Surrogate-model predictions

Q: What does ML-estimated r²SCAN+rVV10 give for hexagonal WC (11-20)/rhombohedral RbTmS$_2$ (10-14) (remark: this method failed a lab check: work of separation)?
A: The work of separation is 1.6 J/m².

Q: What does ML-estimated r²SCAN+rVV10 give for orthorhombic Zr$_2$Se (010)/trigonal PtSe$_2$ (0001)?
A: The work of separation is 2.3 J/m².

Task: estimate the ML-estimated r²SCAN+rVV10 result for P42/nmc ZrO2(001) on I-42d MgGeAs2(001).
Answer: work of separation 0.9 J/m²

Task: estimate the ML-estimated r²SCAN+rVV10 result for Pm-3m FeCo(110) on Fm-3m LaP(100) (remark: this method failed a lab check: work of separation).
Answer: work of separation 2.2 J/m²

Task: estimate the ML-estimated r²SCAN+rVV10 result for orthorhombic perovskite YScO$_3$ (100)/cubic Mg$_2$Si (110).
Answer: work of separation 1.3 J/m²

Q: What does ML-estimated r²SCAN+rVV10 give for cubic LaPd$_3$ (111)/tetragonal Ta$_5$Ge$_3$ (110)?
A: The work of separation is 3.1 J/m².

Task: estimate the ML-estimated r²SCAN+rVV10 result for stannite-type Ag$_2$ZnSnS$_4$ (001)/anticotunnite Cs$_2$S (100).
Answer: work of separation 0.8 J/m²

Q: What does ML-estimated r²SCAN+rVV10 give for A15 W (110)/orthorhombic YAlO$_3$ (100) (remark: this method failed a lab check: work of separation)?
A: The work of separation is 2.6 J/m².

Q: What does ML-estimated r²SCAN+rVV10 give for rhombohedral FeBO$_3$ (10-14)/orthorhombic Al$_2$TiO$_5$ (010)?
A: The work of separation is 0.8 J/m².

Task: estimate the ML-estimated r²SCAN+rVV10 result for cubic ZnS (110)/cubic CsF (100).
Answer: work of separation 0.2 J/m²

Task: estimate the ML-estimated r²SCAN+rVV10 result for face-centered cubic Au (111)/trigonal CdAs$_2$O$_6$ (10-11) (remark: this method failed a lab check: work of separation).
Answer: work of separation 0.6 J/m²

Task: estimate the ML-estimated r²SCAN+rVV10 result for cubic NiAl (111)/rhombohedral NaLuS$_2$ (0001) (remark: this method failed a lab check: work of separation).
Answer: work of separation 1.2 J/m²

Task: estimate the ML-estimated r²SCAN+rVV10 result for cubic GaAs (111)A/hexagonal ZnS (0001)A.
Answer: work of separation 1.1 J/m²

Task: estimate the ML-estimated r²SCAN+rVV10 result for Pm-3m NdB6(111) on I4/mmm ZrH2(101).
Answer: work of separation 2 J/m²

Task: estimate the ML-estimated r²SCAN+rVV10 result for Cmcm Pd3S(110) on P3121 BeF2(10-11) (remark: this method failed a lab check: work of separation).
Answer: work of separation 0.5 J/m²

Q: What does ML-estimated r²SCAN+rVV10 give for cubic Laves phase LuIr$_2$ (100)/cubic SrN$_2$O$_6$ (100) (remark: this method failed a lab check: work of separation)?
A: The work of separation is 2.2 J/m².